These calculated values have been blurred a little, so none is exact.

The table lists the approximate r2SCAN+rVV10 with HSE06 band edges electron barrier for P63/mmc Hf(0001) on P-3m1 SnSe2(0001) (remark: this method failed a lab check: a barrier's change between two metals on one substrate) as about 0.37 eV.
The electron barrier obtained with approximate r2SCAN with HSE06 band edges for NbB on β-Ga2O3(001) (remark: this method failed its lab check) is about 0.18 eV.
In the case of F-43m TaRuSb(110) covered by P63/mmc Ru(10-10) (remark: this method failed a lab check: a barrier's change between two metals on one substrate), the electron barrier from approximate r2SCAN+rVV10 with HSE06 band edges is 0.8 eV.
This section concerns R3m InGaZnO4(11-20) covered by P6/mmm TaB2(10-12) (remark: this method failed a lab check: a barrier's change between two metals on one substrate), whose electron barrier in approximate r2SCAN+rVV10 with HSE06 band edges is 0.13 eV.
For the electron barrier for P-3m1 HfSe2(0001) covered by I4/mmm SrGa4(112) (remark: this method failed a lab check: a barrier's change between two metals on one substrate), the approximate r2SCAN+rVV10 with HSE06 band edges value is 0.48 eV.
With the approximate r2SCAN with HSE06 band edges functional, the electron barrier for a PdSn/GaAs(100) Schottky contact (remark: this method failed its lab check) works out to about 0.49 eV.
Property: electron barrier; system: amorphous Y0.9Ge0.1O1.55 in contact with SiGe3 (remark: a learned potential made the glass; this method failed its lab check); approximate r2SCAN with hybrid band edges value: 2.0 eV.
The value we adopt for the approximate r2SCAN+rVV10 with HSE06 band edges electron barrier of P63/mmc VP(10-10) on P21/c Ba2Bi2O5(100) (remark: this method failed a lab check: a barrier's change between two metals on one substrate) is 0.38 eV.
Approximate r2SCAN with HSE06 band edges puts the electron barrier for a Co2Si/Si(111) Schottky contact, with Y segregated at the interface (remark: this method failed its lab check) at about 0.11 eV.
This section concerns CuAu(101) on Zr-ended SrZrO3(010) (orthorhombic perovskite structure), whose electron barrier in approximate r2SCAN+rVV10 with HSE06 band edges is about 2.57 eV.
Our approximate r2SCAN+rVV10 with HSE06 band edges estimate of the electron barrier for R-3m KNdS2(0001) covered by P63/mcm Y5Si3(0001) (remark: this method failed a lab check: a barrier's change between two metals on one substrate; 4f levels left out) is 0.16 eV.
The value we adopt for the approximate r2SCAN+rVV10 with HSE06 band edges electron barrier of Cmcm ScGe2(001) on P4/mmm K2PdCl4(111) (remark: this method failed a lab check: a barrier's change between two metals on one substrate) is 1.55 eV.
The approximate r2SCAN with HSE06 band edges functional places the electron barrier for a Mo2B/α-Ga2O3(0001) Schottky contact (remark: this method failed its lab check) at about 0.87 eV.
The value we adopt for the approximate r2SCAN+rVV10 with HSE06 band edges electron barrier of Pm-3n Mo3Ga(100) on Pca21 ZrO2(100) (remark: this method failed a lab check: a barrier's change between two metals on one substrate) is about 1.53 eV.
Approximate r2SCAN+rVV10 with HSE06 band edges | R-3m NaRhO2(10-14) covered by C2/m TiO(20-1) (remark: this method failed a lab check: a barrier's change between two metals on one substrate) | electron barrier | about 1.9 eV
